These calculated values have been blurred a little, so none is exact

According to approximate HSE06, a vacancy of Si next to a vacancy of Si in 4H-SiC (remark: v_Si–v_Si(-4) can rearrange into a lower defect; v_Si–v_Si(-4) may not be converged; v_Si can rearrange into a lower defect) has a charge-conserving binding energy for v_Si(-2) + v_Si(-2) → v_Si–v_Si(-4) of -1.41 eV. At the approximate HSE06 level, W substituting for In next to Zn on the Ga site in InGaZnO4 [P2/m] (an ordered alloy) shows a +2/+1 level relative to the VBM of 2.45 eV. At the approximate HSE06 level, C at a Si site paired with a vacant O site in α-quartz SiO2 (remark: C_Si–v_O(0) may not be converged; C_Si–v_O(0) has rearranged away from the named sites) shows a binding energy (positive if they attract) (C_Si(0) + v_O(0) → C_Si–v_O(0)) of 0.3 eV. According to approximate DFT-r2SCAN, vanadium interstitial migration in calcium fluoride CaF2 [Fm-3m] (fluorite-type, 3+ charge state, unpaired electrons: 2) (remark: r2SCAN's barrier changed by -0.44 eV from the smaller supercell to the larger, so it may not be converged in the cell's size) has a migration barrier in all three dimensions of 2.36 eV.